Surrogate-model predictions

Pm-3m Ni3Si(110) on Fm-3m NaH(100) was studied in ML-r2SCAN+rVV10 (remark: this method failed a lab check: work of separation), where its work of separation equals 2.12 J/m².
Within ML-r2SCAN+rVV10, P-3m1 Ta2C(0001) on Fd-3m LaMg2(111) is found to have a work of separation of 3.22 J/m².
TaP(103)/ZrSi2(021) was studied in ML-r2SCAN+rVV10, where its work of separation equals 2.07 J/m².
CuAu3(111)/tetragonal MoO2(101) was studied in ML-r2SCAN+rVV10, where its work of separation equals 1.82 J/m².
ThSe(100)/TmMg(100) was studied in ML-r2SCAN+rVV10, where its work of separation equals 1.55 J/m².
Within ML-r2SCAN+rVV10, V(100)/CoSn(10-10) is found to have a work of separation of 3.78 J/m².
Within ML-r2SCAN+rVV10, FePt(100)/WO3(001) (remark: this method failed a lab check: work of separation) is found to have a work of separation of 1.3 J/m².
Within ML-r2SCAN+rVV10, the Ni(111)/Sc2Si2O7(110) (thortveitite type) interface (remark: this method failed a lab check: a work of adhesion's change between two substrates) is found to have a work of separation of 1.06 J/m².
ZrRh3(110)/tetragonal BaTiO3(110) was studied in ML-r2SCAN+rVV10 (remark: this method failed a lab check: work of separation), where its work of separation equals 2.11 J/m².
Within ML-r2SCAN+rVV10, Pm-3m ZrRu(100) on I41md NbP(103) is found to have a work of separation of 4.1 J/m².
Pm-3m CsBr(100) on Fm-3m LiBr(100) was studied in ML-r2SCAN+rVV10, where its work of separation equals 0.16 J/m².
Within ML-r2SCAN+rVV10, the Zr(0001)/V2C(111) (ζ-Fe2N type) interface (remark: this method has passed no lab check, and failed one on pairs that react) is found to have a work of separation of 4.16 J/m².
Pm-3m BaZrO3(100) on P21/m ZrSe3(001) was studied in ML-r2SCAN+rVV10, where its work of separation equals 0.45 J/m².
Within ML-r2SCAN+rVV10, I4/mmm Gd2BiO2(001) on P-3m1 Er2O2Se(01-11) (remark: this method failed a lab check: work of separation) is found to have a work of separation of 1.69 J/m².
Mo5Si3(110)/TiSi2(010) (Fddd) was studied in ML-r2SCAN+rVV10, where its work of separation equals 3.68 J/m².
Within ML-r2SCAN+rVV10, IrSi(011)/Rh(111) is found to have a work of separation of 3.93 J/m².
Within ML-r2SCAN+rVV10, Mo3Si(110)/cubic HfO2(110) (remark: this method failed a lab check: work of separation) is found to have a work of separation of 2.21 J/m².
Within ML-r2SCAN+rVV10, PdSb2(100)/Pa(110) is found to have a work of separation of 2.45 J/m².
Within ML-r2SCAN+rVV10, BAs(110)/B6As(10-11) is found to have a work of separation of 2.24 J/m².
Within ML-r2SCAN+rVV10, K(110)/ScB12(110) is found to have a work of separation of 1.54 J/m².
Within ML-r2SCAN+rVV10, TiIr3(100)/YGe(111) is found to have a work of separation of 3.78 J/m².
Ni(001) on Sn-ended Ti2SnC(0001) (211 MAX structure) was studied in ML-r2SCAN+rVV10 (remark: this method has passed no lab check, and failed one on pairs that react), where its work of separation equals 3.62 J/m².
Ca2ZnN2(001)/SrMoO4(001) was studied in ML-r2SCAN+rVV10, where its work of separation equals 0.61 J/m².
Pmmn Cu3Al(100) on Pnnm RuSb2(010) was studied in ML-r2SCAN+rVV10 (remark: this method failed a lab check: work of separation), where its work of separation equals 1.78 J/m².
P-3m1 PtTe2(0001) on Fm-3m Pd(111) was studied in ML-r2SCAN+rVV10, where its work of separation equals 2.1 J/m².
P63/mmc Zr(0001) on R-3m PtTe(0001) was studied in ML-r2SCAN+rVV10, where its work of separation equals 2.43 J/m².
Within ML-r2SCAN+rVV10, Pd4Se(100)/SrAgP(10-10) (remark: this method failed a lab check: work of separation) is found to have a work of separation of 2.01 J/m².
SiS2(010)/ZnGa2Se4(100) was studied in ML-r2SCAN+rVV10, where its work of separation equals 0.18 J/m².
Pnnm CaBr2(010) on C2/m HgCdO2(100) was studied in ML-r2SCAN+rVV10, where its work of separation equals 0.88 J/m².
Within ML-r2SCAN+rVV10, Fm-3m VN(100) on Pnnm PtGe2(101) is found to have a work of separation of 1.38 J/m².
Within ML-r2SCAN+rVV10, PdCu3(100)/YCuO2(10-10) (remark: this method failed a lab check: work of separation) is found to have a work of separation of 1.39 J/m².
Within ML-r2SCAN+rVV10, Ag2F(10-10)/HfTe2(0001) is found to have a work of separation of 0.66 J/m².